Note: every value here is a machine-learned estimate of the named method's result; none was calculated or measured. Some random noise has been added.

With the ML-HSE06 functional, the pair stabilization energy (energy saved by combining two neutral defects into a neutral complex) for bixbyite In2O3 containing a single Se atom replacing O and the Bi_O substitutional defect as nearest neighbours works out to about 0.50 eV.
Question: For Cl at an interstitial site placed at the amorphous Ta0.6Si0.4O2.3-on-Si(001) interface (remark: an idealized interface; a learned potential made the glass), what is the segregation energy (final minus initial energy as the dopant leaves the semiconductor interior for the best interface site) in ML-r2SCAN? Answer: about -3.1 eV.
The predicted pairwise binding energy for an interstitial S atom and the Ni_i defect side by side in silicon (remark: all defects neutral), using ML-HSE06, is about 1.2 eV.
The entry for SiC (P63mc) with the Cl interstitial sitting right next to vanadium occupying one Si site records the ML-HSE06 association energy (energy released on pairing, with all species neutral) as 3.37 eV.
With the ML-r2SCAN functional, the interface segregation energy for a substitutional In atom at the plane of contact between Hf2Si (CuAl2 type) and Ge(001) (remark: an idealized interface) works out to -0.93 eV.
The table lists the ML-HSE06 neutral-state binding energy for SiGe (F-43m) with the S_i defect sitting right next to an interstitial Cr atom as 0.70 eV.
Based on ML-r2SCAN, the work of separation (relaxed separated slabs minus the joined interface, per unit area, with the impurity on its preferred side) for the Bi(0001)/β-gallia-type Ga2O3(100) interface after the addition of 9.5 atoms/nm² of Si (remark: not checked against measurements) is estimated at 0.3 J/m².
